Values estimated by a neural network (not calculations)

ML-r²SCAN gives MoO4Sr [P21/c] a static ε_r of 10.0. ML-r²SCAN predicts that O6TeW [P21/c] has a static ε_r of 34.5.